Neural-network predictions

InAlSnO4 in C2, (100) slab, from the bulk band edges by ML-HSE06 => ionization potential 6.03 eV